Machine-learning estimates, not calculations

ML-estimated HSE06 hybrid DFT run on bixbyite Sc₂O₃, N incorporated on the O sublattice neighboring Y incorporated on the Sc sublattice finished: binding energy Eb (positive means attraction) for N_O• + Y_Sc× → (N_O-Y_Sc)• = 0.1 eV
ML-estimated HSE06 hybrid DFT run on 4H-SiC, C on the Si site neighboring Ta incorporated on the C sublattice finished: binding energy Eb (positive means attraction) for C_Si× + Ta_C• → (C_Si-Ta_C)• = 1.87 eV
surrogate HSE06 hybrid DFT run on ZB InP, N incorporated on the P sublattice neighboring W incorporated on the In sublattice finished: binding energy Eb (positive means attraction) for neutral pair from neutral constituents = 0.51 eV
surrogate HSE06 hybrid DFT run on rutile GeO₂, Cl incorporated on the O sublattice neighboring F in an interstitial position finished: binding energy Eb (positive means attraction) for Cl_O• + Fᵢ′ → (Cl_O-Fᵢ)× = 0.8 eV
surrogate HSE06 hybrid DFT run on wurtzite AlN in P6₃mc, hexagonal, Ca incorporated on the Al sublattice neighboring C in an interstitial position (remark: shallow levels aren't counted) finished: double acceptor level (-1/-2) above Ev = 4.19 eV
estimated HSE06 hybrid DFT run on GaAs in F-43m, Cd migration by the vacancy mechanism, zinc-blende, on Ga's site, paired with a vacancy of Ga, charge -4 finished: migration barrier = 2.09 eV
ML-HSE06 hybrid DFT run on InGaZnO4 in P2/m, B on Zn's site next to interstitial Co, an ordered alloy (remark: shallow levels aren't counted) finished: triple donor level (+3/+2) above Ev = 1.63 eV
ML-HSE06 hybrid DFT run on periclase (MgO), Li incorporated on the Mg sublattice neighboring Cu in an interstitial position (remark: shallow levels aren't counted) finished: transition level (0/-2) above Ev = 6.34 eV